formula  theory  Schottky barrier Φ<sub>n</sub> [eV]
Pb(111) bonded to fluorite-type BaF<sub>2</sub>(110)  ML-r2SCAN+rVV10 with HSE06 band edges  3.76
Cd(0001) bonded to thortveitite-type Y<sub>2</sub>Si<sub>2</sub>O<sub>7</sub>(111)  ML-r2SCAN+rVV10 with HSE06 band edges  2.40
Re(0001) on Sn-ended CaSnO3(010) (orthorhombic perovskite structure)  ML-r2SCAN+rVV10 with HSE06 band edges  1.20
TiN(001) bonded to rutile-type SnO<sub>2</sub>(110)  ML-r2SCAN+rVV10 with HSE06 band edges  -0.60